ML-r2SCANh gives trigonal Sr2La2Se5 (P-3m1) an ε_inf of 5.34.
ML-r2SCAN predicts that monoclinic NaSbSe2 (C2/c) has a high-frequency dielectric constant ε_∞ (r2SCAN) of 9.3.
ML-HSE06 gives Pb3TeO4I2 (Amm2) an ε_inf of 5.95.
ML-HSE06 gives orthorhombic ordered Zn0.5Hg0.5Cr2S4 (Fmmm) an ε_inf of 8.0.
ML-HSE06 gives orthorhombic Zr2N2S (Immm) an ε_inf of 7.06.
ML-r2SCANh gives monoclinic CuPd2O5 (C2/c) an ε_inf of 11.4.
ML-r2SCAN and PBEsol+U predicts that monoclinic Tm2Lu4Ru3Se12O6 (C2/m) has an ε_inf of 12.4.
ML-r2SCAN predicts that orthorhombic BaCuAlP2 (Cmme) has a high-frequency dielectric constant ε_∞ (r2SCAN) of 9.5.
ML-r2SCAN predicts that cubic CsCaIrH6 (F-43m) has an ε_inf of 3.52.
ML-HSE06 gives rhombohedral AgLi3S2 (R-3m) an ε_inf of 4.15.
ML-HSE06 gives rhombohedral ScAl(BO3)2 (R-3) an ε_inf of 3.22.
ML-r2SCAN and r2SCAN+rVV10 gives monoclinic Sb2SeS2 (C2/m) an ε_inf of 10.9.
ML-r2SCAN and PBEsol+U predicts that triclinic Mg4Ti5MoO16 (P1) has an ε_inf of 5.20.
ML-r2SCAN predicts that cubic LiSr2(CN2)I3 (Fd-3m) has a high-frequency dielectric constant ε_∞ (r2SCAN) of 3.69.
ML-HSE06, on the structure from r2SCAN+rVV10 predicts that Gd3AlO6 (Cmc21) has an ε_inf of 3.70.
ML-r2SCAN gives Te2O5I2 (C2/c) a high-frequency dielectric constant ε_∞ (r2SCAN) of 6.40.